Estimated by a model fitted to DFT

monoclinic HfO2 [P21/c], Na_Hf-S_O pair
functional: surrogate HSE06
remark: shallow levels aren't counted
+5/+3 level relative to the VBM: 1.15 eV

2H-WS2 [P63/mmc], Na on W's site next to Nb on W's site
functional: ML-predicted HSE06
remark: shallow levels aren't counted
energy of the -2/-3 transition above the valence band top: 1.21 eV

wurtzite AlN, single Sn atom replacing Al and the Al monovacancy on neighbouring sites
functional: ML-predicted HSE06
remark: shallow levels aren't counted
-1/-2 thermodynamic level (from VBM): 2.4 eV

Hf0.5Zr0.5O2 in hafnia's polar orthorhombic form, with Hf and Zr in alternate (001) planes, La on Zr's site next to interstitial Co
functional: surrogate HSE06
remark: shallow levels aren't counted
position of the -1/-2 level above the VBM: 4.99 eV

4H-SiC, nearest-neighbor pair of a Li interstitial and a Cl_C substitution
functional: estimated HSE06
remark: shallow levels aren't counted
transition level above valence band (+4/+2): 1.04 eV

bixbyite In2O3 [Ia-3], magnesium at an indium site paired with rhenium on the indium site
functional: surrogate HSE06
pair binding energy at total charge +2: 1.23 eV

hexagonal La2O3, one Zr atom in place of a host La atom next to interstitial Li
functional: ML-predicted HSE06
binding energy, neutral complex from neutral partners: 0.75 eV

β-Ga2O3 [C2/m], interstitial vanadium diffusion, net charge +5
functional: ML-predicted HSE06
migration barrier: 1.11 eV

monoclinic ZrO2 [P21/c], extra H atom between lattice sites in the first coordination shell of the S-on-O substitution
functional: ML-estimated HSE06
complex binding energy for total charge +5: -0.3 eV

rutile SnO2, interstitial vanadium diffusion, +2 charge state
functional: surrogate r²SCAN
migration barrier: 1.13 eV

diamond-cubic Ge, aluminum on a lattice site paired with interstitial vanadium
functional: ML-estimated HSE
E_bind (neutral defects, energy cost of separating the pair): 1.25 eV

zinc-blende CdTe, complex of sodium on the cadmium site and tin in place of one cadmium atom
functional: estimated HSE06
energy released by the reaction Na_Cd(-1) + Sn_Cd(0) → Na_Cd–Sn_Cd(-1): 0.12 eV

diamond cubic Si, nearest-neighbor pair of a Be atom at an interstitial site and C at a Si site
functional: ML-estimated HSE06
stabilization energy of the pair in C_Si(0) + Be_i(+1) → C_Si–Be_i(+1): 0.37 eV

β-Si3N4, Sn on Si's site next to Ta on Si's site
functional: ML-estimated HSE06
binding energy for E_F pinned at the valence band's top: 0.02 eV

BN [F-43m], F occupying one N site adjacent to In substituting for B
functional: surrogate HSE06
E_B (neutral): 2.25 eV

rutile GeO2, nearest-neighbour pair of one Cd atom in place of a host Ge atom and a single Si atom replacing Ge
functional: ML-predicted HSE06
binding energy for all-neutral constituents: 0.36 eV